* ScCl3 (R-3, rhombohedral): ML-r²SCAN+rVV10 and r²SCAN highest LO frequency of the IR-active modes 385 cm^-1
* LiCdS2O8 (C2/m, monoclinic): ML-PBEsol+U highest LO frequency of the IR-active modes 1257 cm^-1
* CdRbI3 (P21212, orthorhombic): ML-r²SCAN and r²SCAN+rVV10 highest LO frequency of the IR-active modes 162 cm^-1
* BiS2 (Cmc21, orthorhombic): ML-r²SCAN+rVV10 and r²SCAN highest LO frequency of the IR-active modes 415 cm^-1
* AlScY2O6 (C2, monoclinic): ML-r2SCAN highest LO frequency of the IR-active modes 736 cm^-1
* ZrGe2Bi6O15 (Cmc21, orthorhombic): ML-r2SCAN highest LO frequency of the IR-active modes 835 cm^-1
* C7H5N3OS (P21/c, monoclinic): ML-r²SCAN+rVV10 and r²SCAN highest LO frequency of the IR-active modes 3317 cm^-1
* Cs3OI (P63/mmc): ML-r²SCAN and r²SCAN+rVV10 highest LO frequency of the IR-active modes 302 cm^-1
* SbTe2 (C2/m, monoclinic): ML-r²SCAN and r²SCAN+rVV10 highest LO frequency of the IR-active modes 175 cm^-1
* UCa3O6 (R-3, rhombohedral): ML-r2SCAN highest LO frequency of the IR-active modes 700 cm^-1
* RbDyS2 (R-3m): ML-r²SCAN+rVV10 and r²SCAN highest LO frequency of the IR-active modes 296 cm^-1
* PbGeSe2 (P-1): ML-r²SCAN and r²SCAN+rVV10 highest LO frequency of the IR-active modes 223 cm^-1
* LiS2 (C2/m, monoclinic): ML-r²SCAN+rVV10 and r²SCAN highest LO frequency of the IR-active modes 495 cm^-1
* Fe2CaF6 (P42/mnm, tetragonal): ML-r²SCAN+U and HSE06 highest LO frequency of the IR-active modes 531 cm^-1
* TaCu2AgS4 (P-42m, tetragonal): ML-r2SCAN highest LO frequency of the IR-active modes 412 cm^-1
* In2Cd3P4 (C2/c, monoclinic): ML-r2SCAN highest LO frequency of the IR-active modes 340 cm^-1
* Tb2NiS2O14Te2 (P-1, triclinic): ML-r²SCAN+U and HSE06 highest LO frequency of the IR-active modes 1244 cm^-1
* SnRbCsCl6 (Pnna, orthorhombic): ML-r²SCAN+rVV10 and r²SCAN highest LO frequency of the IR-active modes 332 cm^-1
* Y2Tb6As3PBr9Cl3 (Cm, monoclinic): ML-r2SCAN highest LO frequency of the IR-active modes 340 cm^-1
* LaCa2AsO6 (C2/m, monoclinic): ML-r2SCAN highest LO frequency of the IR-active modes 729 cm^-1
* InCl3 (R-3c, rhombohedral): ML-r2SCAN highest LO frequency of the IR-active modes 313 cm^-1
* Si4ON4H2 (Cmc21, orthorhombic): ML-r2SCAN highest LO frequency of the IR-active modes 2643 cm^-1
* GaSbS3 (P21/m, monoclinic): ML-r²SCAN+rVV10 and r²SCAN highest LO frequency of the IR-active modes 388 cm^-1
* Mo4NdCeNa2O16 (I-4, tetragonal): ML-r2SCAN highest LO frequency of the IR-active modes 927 cm^-1